Note: every value here is a machine-learned estimate of the named method's result; none was calculated or measured. Some random noise has been added.

ML-DFT-HSE06 trapping energy (energy released when the neutral cluster binds one more neutral interstitial) for the O interstitial attached to the dopant-decorated vacancy Mg2V in diamond-cubic germanium: 2.6 eV.
Q: What is the ML-DFT-r2SCAN energy of segregation (dopant at the optimal interface site minus dopant in the semiconductor) for the TiB (relaxed from COD 9008946)/Si(110) interface with one P atom in place of a host Si atom (remark: an idealized interface)? A: -1.36 eV.
Checked the ML-DFT-HSE06 attachment energy (one extra neutral interstitial joining a neutral cluster, positive if bound) for the complex formed when an interstitial W atom joins a vacancy with two Sb on neighbouring lattice sites in elemental silicon-I and got 2.9 eV.
The ML-DFT-HSE06 value of the association energy (energy cost of separating the pair) for neutral defects for La substituting for Hf paired with an Au interstitial in HfO₄Zr (Pc, ordered alloy) is 1.5 eV.
Going by ML-DFT-HSE06, the Eb for neutral pair from neutral constituents (positive = bound) for As on Ge's site next to interstitial Pd in diamond-cubic Ge (Fd-3m) should be 0.60 eV.
For a single Ru interstitial at the interface of Si(111) with an overlayer of Sn (remark: an idealized interface), the segregation energy (dopant energy at the best interface site minus that inside the semiconductor) expected from ML-DFT-r2SCAN is about -1.5 eV.
Here the work of adhesion (energy per area to part the interface into relaxed surfaces, leaving the impurity where the energy is lower) for an interface holding O at an areal density of 13.0 nm^-2 between Pt3Sn(111) and V-terminated VB2(0001) (remark: not checked against measurements) is given by ML-DFT-r2SCAN as 0.5 J/m^2.
Entry for a defect pair of substitutional B and substitutional N in germanium: ML-DFT-HSE06 association energy for neutral pair from neutral constituents (positive means attraction) = about 0.0 eV.
The short answer is that the ML-DFT-HSE06 E_bind for neutral pair from neutral constituents (> 0 is attractive) for a vacancy of Cu next to Br on O's site in Cu2O (Pn-3m) is 3.0 eV.
For a H interstitial next to substitutional Fe in Ge, the binding energy of the complex (energy cost of separating the pair) for neutral pair from neutral constituents at the ML-DFT-HSE06 level of theory is 2.29 eV.
When the BeV complex in Si after capturing an interstitial Zr atom (remark: all defects neutral) is treated with ML-DFT-HSE06, the stepwise interstitial binding energy is about 3.82 eV.
Within the ML-r²SCAN+rVV10 approximation, the relaxed separation work (lower of the values for leaving the impurity on the film or on the substrate) for the Mo(110)/NaCl(110) stack with 1/3 ML of B between the layers (remark: this method failed a lab check: a work of adhesion's change between two substrates) takes the value 0.49 J/m^2.
With the ML-DFT-HSE06 functional, the pair binding energy (neutral pair from neutral constituents, isolated defects minus complex) for Be_Si–Br_Si in zinc-blende SiGe (F-43m, compositionally ordered alloy) works out to 2.1 eV.
The ML-r²SCAN+rVV10 data give the relaxed film-substrate work of separation for a layer of Ag(001) on a substrate of Al-terminated Ti2AlN(0001) with Si impurities at 2.2e14 cm⁻² sandwiched between them (remark: this method has passed no lab check, and failed one on pairs that react) as about 2.37 J/m^2.
